Estimated by a model fitted to DFT

ML-r²SCAN+rVV10 gives cubic YPd3(100) on a tetragonal MoSi2(001) substrate a work of separation W_sep of 4.1 J m-2.

ML-r²SCAN+rVV10 gives tetragonal MoSi2(001) on a tetragonal TiAlN2(001) [rock salt (100)] substrate a work of separation W_sep of 2.3 J m-2.

ML-r²SCAN+rVV10 predicts that Re(0001) on ThO2(111) (fluorite structure) (remark: this method failed a lab check: a work of adhesion's change between two substrates) has a work of separation W_sep of 1.2 J m-2.

ML-r²SCAN+rVV10 predicts that cubic LaZn(100) on a polar orthorhombic ZrO2(100) substrate (remark: this method failed a lab check: work of separation) has a work of separation W_sep of 2.4 J m-2.

ML-r²SCAN+rVV10 predicts that chalcopyrite AgAlTe2(110) on a cubic KCl(110) substrate has a work of separation W_sep of 0.5 J m-2.

ML-r²SCAN+rVV10 gives chalcopyrite CaGeN2(001) on a rhombohedral CaCN2(01-12) substrate a work of separation W_sep of 1.1 J m-2.

ML-r²SCAN+rVV10 gives tetragonal BaTe2(101) on a monoclinic GdNbO4(110) substrate a work of separation W_sep of 0.7 J m-2.

ML-r²SCAN+rVV10 gives cubic Ge(110) on a monoclinic TiS3(001) substrate a work of separation W_sep of 0.5 J m-2.

ML-r²SCAN+rVV10 predicts that orthorhombic ScGe(010) on a rhombohedral YOF(0001) substrate (remark: this method failed a lab check: work of separation) has a work of separation W_sep of 0.6 J m-2.

ML-r²SCAN+rVV10 predicts that orthorhombic Cr3C2(001) on an α-Al(110) substrate has a work of separation W_sep of 3.5 J m-2.

ML-r²SCAN+rVV10 predicts that trigonal CaZn2As2(10-11) on a rhombohedral RbYS2(10-11) substrate has a work of separation W_sep of 0.6 J m-2.

ML-r²SCAN+rVV10 predicts that rhombohedral RbYS2(0001) on an α-BaCu2Se2(101) substrate has a work of separation W_sep of 0.3 J m-2.

ML-r²SCAN+rVV10 predicts that tetragonal Mo5Si3(110) on a ReO3-type ScF3(110) substrate (remark: this method failed a lab check: work of separation) has a work of separation W_sep of 0.8 J m-2.

ML-r²SCAN+rVV10 gives rhombohedral BiAlO3(11-20) on an orthorhombic GdScO3(100) substrate a work of separation W_sep of 3 J m-2.

ML-r²SCAN+rVV10 gives tetragonal CuAl2(110) on a face-centered cubic Pd(111) substrate a work of separation W_sep of 4.7 J m-2.

ML-r²SCAN+rVV10 gives cubic ZrN(100) on a cubic SrHg(100) substrate a work of separation W_sep of 1.4 J m-2.

ML-r²SCAN+rVV10 gives tetragonal CoSn2(110) on a hexagonal AlB2(0001) substrate a work of separation W_sep of 2 J m-2.

ML-r²SCAN+rVV10 predicts that hexagonal La10Si8O3(10-10) on a hexagonal close-packed Os(0001) substrate has a work of separation W_sep of 3.5 J m-2.

ML-r²SCAN+rVV10 gives cubic MgPd(111) on an α-Ti3SiC2(0001) substrate a work of separation W_sep of 3.5 J m-2.

ML-r²SCAN+rVV10 gives hexagonal close-packed Os(10-11) on a cubic LaCd(111) substrate a work of separation W_sep of 3.5 J m-2.

ML-r²SCAN+rVV10 gives Cr(110) on NbSi2(11−21) (C40 structure) (remark: this method has passed no lab check, and failed one on pairs that react) a work of separation W_sep of 4 J m-2.

ML-r²SCAN+rVV10 predicts that Nowotny–Juza LiZnN(100) on a cubic CaO(100) substrate has a work of separation W_sep of 1.6 J m-2.

ML-r²SCAN+rVV10 predicts that face-centered cubic Au(110) on a cubic CoSi(100) substrate has a work of separation W_sep of 2.4 J m-2.

ML-r²SCAN+rVV10 predicts that rhombohedral Bi(01-12) on an orthorhombic perovskite YScO3(100) substrate (remark: this method failed a lab check: work of separation) has a work of separation W_sep of 0.5 J m-2.